# Approximate values from a learned model for known or invented materials

compound  space group  theory  specific surface energy [J m-2]
tetragonal Ir2VSn (1 1 1)  I4/mmm  ML-DFT (r2SCAN)  1.8